However they are worded, all statements below give machine-learned estimates of the named method's results, not calculations or measurements. Some random noise has been added.

For a system consisting of the Au(001)/Al-terminated 211 MAX-type Nb2AlC(0001) stack with 1.2e15 atoms/cm² of H between the layers (remark: this method has passed no lab check, and failed one on pairs that react), the estimated r2SCAN+rVV10 relaxed separation work (lower of the values for leaving the impurity on the film or on the substrate) is 1.8 J/m^2.
With estimated HSE06, the neutral binding energy (referenced to the two isolated neutral defects, positive if pairing is favoured) for an added Hf atom on top of the layer in the first coordination shell of the Au adatom in 1L WSe2 is 2.40 eV.
With exchange and correlation described by estimated r2SCAN, the interfacial work of separation (both surfaces relaxed, impurity retained by the one that binds it more strongly) for an overlayer of Mg(0001) on Ti-terminated 211 MAX-type Ti2GaC(0001) with an amount of N equivalent to 3/4 ML at the buried interface (remark: not checked against measurements) is 3.4 J/m^2.
[estimated HSE06] The complex binding energy for neutral defects (energy cost of separating the pair) for substitutional Pd on the Al site neighboring substitutional Sb on the Al site in theta-aluminum oxide is 1.88 eV.
In the case of B on Si's site next to Pt on Ge's site in zinc-blende SiGe (F-43m, an ordered alloy), the binding energy (positive if they attract) (between neutral defects) from estimated HSE06 is 0.0 eV.
